MnNiPtTa in Pmmm | ML-r²SCAN | plasmonic quality −ε1/ε2 at 633 nm 0.0
ErMg in Pm-3m | ML-r²SCAN | plasmonic quality −ε1/ε2 at 633 nm 0.2
Co3Cu2La8 in Cmmm | ML-r²SCAN | plasmonic quality −ε1/ε2 at 633 nm 0.2
PtYZn2 in Cmcm | ML-r²SCAN | plasmonic quality −ε1/ε2 at 633 nm 0.3
Ag3Ga8 in Immm | ML-r²SCAN | plasmonic quality −ε1/ε2 at 633 nm 1.1
Al2Ir3Pt3Si2Sr2 in P6/mmm | ML-r²SCAN | plasmonic quality −ε1/ε2 at 633 nm 0.3
B12Mg in Fm-3m | ML-r²SCAN | plasmonic quality −ε1/ε2 at 633 nm 0.1
AlGa3Y3Zn2 in P-62m | ML-r²SCAN | plasmonic quality −ε1/ε2 at 633 nm 0.0
Cu3Ag2Rh2 in P31m | ML-r²SCAN | plasmonic quality −ε1/ε2 at 633 nm 0.7
Ag3Mo3Nb8O11 in P4mm | ML-r²SCAN | plasmonic quality −ε1/ε2 at 633 nm 0.0
Al2InZn9 in P4/mmm | ML-r²SCAN | plasmonic quality −ε1/ε2 at 633 nm 3.4
Mg5In4AgRh6Au2 in P4/mmm | ML-r²SCAN | plasmonic quality −ε1/ε2 at 633 nm 0.4
BaCu3Si in I4mm | ML-r²SCAN | plasmonic quality −ε1/ε2 at 633 nm 0.3
Au3Ho2Pd in Pmm2 | ML-r²SCAN | plasmonic quality −ε1/ε2 at 633 nm 0.5
BaRhZn10 in Pmmm | ML-r²SCAN | plasmonic quality −ε1/ε2 at 633 nm 0.3
CaGa4Pd in Cmcm | ML-r²SCAN | plasmonic quality −ε1/ε2 at 633 nm 0.6